# Surrogate-model predictions for materials that may not exist

With ML-r²SCAN, we obtain for NbO2Cl [Pnma] a direction-averaged phonon thermal conductivity of the isotopically pure crystal at 300 K from the Boltzmann transport equation with r2SCAN of 6 W/m-K. Calculations on orthorhombic K2 Pd3 S4 [Fddd] with ML-r²SCAN (remark: without LO-TO splitting) yield a highest phonon wavenumber at q = 0 (without LO–TO splitting) of 352 1/cm. With ML-r²SCAN+rVV10, we obtain for the (01-12) surface of NiHfF6 [R-3] a VBM depth below vacuum of 8.7 eV. Calculations on rhombohedral Dy1 Te2 Tl1 [R-3m] with ML-HSE (remark: 4f levels left out) yield an estimated band gap of 1.0 eV. Calculations on single-layer GaTe contacted by Sc(0001) with ML-r²SCAN+rVV10 yield an unrelaxed work of adhesion of 2.9 J m-2. With ML-r²SCAN+rVV10, we obtain for monoclinic C<sub>10</sub>H<sub>4</sub>Cl<sub>6</sub>N<sub>2</sub> [C2/c] a conduction-band effective mass of 4 m0. Calculations on tetragonal Hf2 Mn9 Sc1 [P4<sub>2</sub>] with ML-r²SCAN yield an elastic shear modulus of 70 GPa. Calculations on Ti(0001) on a LiF(110) (rock salt type) substrate with ML-r²SCAN+rVV10 with HSE06 band edges yield an n-type Schottky barrier height of 4.5 eV. With ML-DD-RSH-CAM, we obtain for an oxygen-site vacancy in rhombohedral Cu3 O6 W1 [R-3] (remark: further charges may be stable) a trap level E<sub>t</sub> − E<sub>v</sub> (+1/0) of 3.3 eV. With ML-r²SCAN+rVV10 with HSE06 band edges, we obtain for a tetragonal TiSb<sub>2</sub>(112)/cubic BP(111)A Schottky contact, lattice match 3 (remark: this method failed a lab check) an n-type Schottky barrier height of 1.1 eV. With ML-HSE, we obtain for tetragonal Al1 B2 Co1 Mo4 O17 [I4mm] an estimated band gap of 2.2 eV. With ML-r²SCAN+rVV10, we obtain for cubic LaNi<sub>2</sub>(110) deposited on cubic Sc<sub>2</sub>O<sub>3</sub>(110) (remark: this method failed a lab check) a work of separation (WoS) of 1.8 J m-2. With ML-r²SCAN, we obtain for RhIn on BeTe(001) an energy per unit interface area of 0.8 J m-2. Calculations on the Bi impurity in Ta at T = 600 K with ML-r²SCAN yield a free energy of solute segregation to grain boundaries of -0.7 eV. With ML-r²SCAN, we obtain for a dilute Ca solute in Sn [Fd-3m] an impurity solution energy relative to its pure element of -0.2 eV. Calculations on the (101) surface of Mg2BiGaO6 [I4/m] (from the bulk band edges) with ML-HSE yield a VBM depth below vacuum of 7.3 eV. Calculations on rhombohedral La<sub>4</sub>Ti<sub>3</sub>O<sub>12</sub>(10-14)/rhombohedral Bi<sub>2</sub>Te<sub>2</sub>S(0001) with ML-r²SCAN+rVV10 with HSE06 band edges yield a valence band lineup (La<sub>4</sub>Ti<sub>3</sub>O<sub>12</sub> measured from Bi<sub>2</sub>Te<sub>2</sub>S) of -1.2 eV. Calculations on monoclinic Gd1 O4 Sb1(10-2) surface [P2<sub>1</sub>/c] (from the bulk band edges) with ML-HSE yield a VBM depth below vacuum of 8.0 eV. With ML-r²SCAN, we obtain for tetragonal Ca1 Hg1 O10 Si2 Sr4 [P4/ncc] a static relative permittivity of 16. With ML-r²SCAN+U and HSE06, we obtain for SrMn2(AsO4)2 [P-1] an ε<sub>inf</sub> of 3.0. Calculations on rhombohedral CrI<sub>3</sub>(0001)/cubic In<sub>2</sub>O<sub>3</sub>(100) with ML-r²SCAN+rVV10 with HSE06 band edges yield a valence band lineup (CrI<sub>3</sub> measured from In<sub>2</sub>O<sub>3</sub>) of 0.9 eV. With ML-r²SCAN+rVV10, we obtain for tetragonal Fe30 Ge6 La15 Si4 [I4] an elastic shear modulus of 36 GPa. With ML-r²SCAN+rVV10 on a learned potential's paths, we obtain for lithium hopping between interstitial positions in monoclinic Li2 Se3 Sn1 [Cc] (ion charge: 1, path: the easiest) an activation barrier for hopping of 0.3 eV. With ML-HSE06 + SOC, we obtain for a CdS/MgTe heterostructure on a (110) ZnSe substrate (remark: this method failed a lab check) a valence band lineup (CdS measured from MgTe) of -1.1 eV. With ML-r²SCAN+rVV10, we obtain for triclinic C<sub>19</sub>H<sub>18</sub>N<sub>2</sub> [P-1] a bulk modulus B<sub>0</sub> of 11 GPa. Calculations on monoclinic Ag1 Ba2 Br8 K2 Li1 [P2<sub>1</sub>/m] with ML-r²SCAN+rVV10 yield a conduction-band effective mass of 0.5 m0. Calculations on FeTaNiB glass (atomic ratio Fe:Ta:Ni:B = 80:6:2:12) with ML-r²SCAN (remark: a learned potential made the glass; the modulus is about 15% above a fully relaxed glass's) yield a Young's modulus of elasticity of 158 GPa. Calculations on In(101) on a MgWO<sub>4</sub>(−111) (wolframite type) substrate with ML-r²SCAN+rVV10 with HSE06 band edges yield an n-type Schottky barrier height of 0.5 eV. Calculations on trigonal Al2 Ta1 Zn3 [P3m1] with ML-r²SCAN yield an elastic shear modulus of 66 GPa. With an ML model of the study of a defect (r²SCAN, against HSE06's band edges), we obtain for interstitial Al in Mg3CN3 [P63/mmc] (remark: further charges may be stable) an energy of formation of the defect with the Fermi energy at the gap centre, in the growth limit that favours it of 4.0 eV. With ML-r²SCAN+U and HSE06, we obtain for orthorhombic Ba1 Cr1 O3 [C222<sub>1</sub>] an ε<sub>inf</sub> of 5.2. With ML-r²SCAN+D3, we obtain for gallium-arsenic-sulfur glass (8 at.% Ga, 59 at.% As and 33 at.% S) (remark: a learned potential made the glass) a formation energy per atom of -0.1 eV atom⁻¹.